Machine-learning estimates, not calculations

estimated HSE06 predicts that Ga on O's site next to interstitial C in cubic Y2O3 [Ia-3] has a binding energy (positive if they attract) (Ga_O(+1) + C_i(0) → Ga_O–C_i(+1)) of 2.58 eV.
ML-predicted HSE06 predicts that Si on C's site next to a vacancy of C in 4H-SiC [P63mc] has a binding energy (positive if they attract) (Si_C(0) + v_C(-2) → Si_C–v_C(-2)) of 1.37 eV.
ML-predicted HSE06 predicts that the (Si_{O} + Mo_{Zn}) complex in wurtzite ZnO [P6_3mc] has a binding energy (positive if they attract) (Fermi level at the valence band's top) of -1.88 eV.
estimated HSE06 predicts that the (Zn_{Hf} + P_{Hf}) complex in ordered Hf0.5Zr0.5O2 [Pc] (alloy with ordered site occupancy) has a binding energy (positive if they attract) (Fermi level at mid-gap) of 0.88 eV.
estimated HSE06 gives the (Y_{Al} + Sr_{Al}) complex in w-AlN a binding energy (positive if they attract) (Sr_Al(+2) + Y_Al(0) → Sr_Al–Y_Al(+2)) of 0.01 eV.
ML-HSE06 gives P on Ga's site next to interstitial K in zinc-blende GaAs [F-43m] a binding energy (positive if they attract) (Fermi level at mid-gap) of 0.02 eV.
ML-predicted HSE06 gives the (H_{i} + In_{Si}) complex in β-Si3N4 a binding energy (positive if they attract) (Fermi level at mid-gap) of 1 eV.
ML-HSE06 gives Mo on Al's site next to Ta on Al's site in θ-Al2O3 [C2/m] a binding energy (positive if they attract) (Mo_Al(+1) + Ta_Al(+2) → Mo_Al–Ta_Al(+3)) of -0.82 eV.
ML-predicted HSE06 predicts that the (Zn_{Mo} + Al_{Mo}) complex in 2H-MoS2 [P6_3/mmc] has a binding energy (positive if they attract) (Al_Mo(-2) + Zn_Mo(-1) → Al_Mo–Zn_Mo(-3)) of 0.1 eV.
surrogate HSE06 gives the (Y_{Hf} + Ta_{Hf}) complex in HfSiO4 [I4_1/amd] a binding energy (positive if they attract) (between neutral defects) of 4.9 eV.
ML-predicted HSE06 gives the (Na_{i} + As_{O}) complex in beta-Ga2O3 [C2/m] a binding energy (positive if they attract) (between neutral defects) of 2.13 eV.
estimated HSE06 predicts that As on In's site next to interstitial Ni in bixbyite In2O3 [Ia-3] has a binding energy (positive if they attract) (As_In(0) + Ni_i(+1) → As_In–Ni_i(+1)) of 0.83 eV.